ML estimates for real and hypothetical materials.

ML-r2SCAN+rVV10 with HSE06 band edges predicts that the TiS2–1L-ZrSe3 interface (remark: this method failed a lab check) has an n-type barrier height of 1.04 eV. ML-r2SCAN+rVV10 with HSE06 band edges predicts that the Cu3Au (111)–1L-Bi2Se3 interface (remark: this method failed a lab check) has an n-type barrier height of -0.84 eV.